Approximate values from a learned model for real and hypothetical materials (not calculations):

We ran ML-r2SCAN+rVV10 with HSE06 band edges on the tantalum(V) nitride (110)–nickel(001) interface and found that its Ec − EF at the interface is 0.52 eV.

When TiAl(101) on LiGaO2(100) (β-NaFeO2 structure) is calculated with ML-r2SCAN+rVV10 with HSE06 band edges, the Ec − EF at the interface is 0.92 eV.

When the rutile-structured germanium dioxide (110)–scandium trialuminide (111) interface is calculated with ML-r2SCAN+rVV10 with HSE06 band edges, the Ec − EF at the interface is 0.42 eV.

When the tin dioxide (100)–CuZn(110) interface is calculated with ML-r2SCAN+rVV10 with HSE06 band edges, the Ec − EF at the interface is -0.40 eV.

We ran ML-r2SCAN+rVV10 with HSE06 band edges on Tl(0001) on YF3(001) (β-YF3 structure) and found that its Ec − EF at the interface is 3.84 eV.

When the Si-ended lanthanum oxyorthosilicate (010)–zinc(0001) interface is calculated with ML-r2SCAN+rVV10 with HSE06 band edges, the Ec − EF at the interface is 2.11 eV.

We ran ML-r2SCAN+rVV10 with HSE06 band edges on the yttrium phosphate (100)–titanium nitride (001) interface and found that its Ec − EF at the interface is 2.50 eV.

When the indium tantalate (010)–magnesium(0001) interface is calculated with ML-r2SCAN+rVV10 with HSE06 band edges, the Ec − EF at the interface is 1.08 eV.